crystal; functional; remark; result
β-AlxIn1−xGaO3 (x = 0.75)/β-(AlxGa1−x)2O3 (x = 0.25) heterojunction, strained to β-Al1.25Ga0.75O3 (−201); an ML model of a dielectric-dependent hybrid + spin-orbit coupling; this method failed a lab check; conduction-band offset (β-Al0.5Ga1.5O3 minus β-Al0.75In0.25GaO3) -0.10 eV
La0.5Bi0.5Al0.25Sc0.75O3/K0.5Ag0.5Ta0.25Nb0.75O3 heterojunction, strained to KTaO3 (001); an ML model of a dielectric-dependent hybrid + spin-orbit coupling; this method failed a lab check; conduction-band offset (K0.5Ag0.5Ta0.25Nb0.75O3 minus La0.5Bi0.5Al0.25Sc0.75O3) -1.48 eV
KNbO3/KTa0.75Sb0.25O3 on Ba0.5Pb0.5Zr0.5Ge0.5O3(001); an ML model of a dielectric-dependent hybrid + spin-orbit coupling; this method failed a lab check; conduction-band offset (KTa0.75Sb0.25O3 minus KNbO3) 0.75 eV
Na0.5Ag0.5TaO3/PbZrO3 on SrTiO3(001); an ML model of a dielectric-dependent hybrid + spin-orbit coupling; this method failed a lab check; conduction-band offset (PbZrO3 minus Na0.5Ag0.5TaO3) 0.14 eV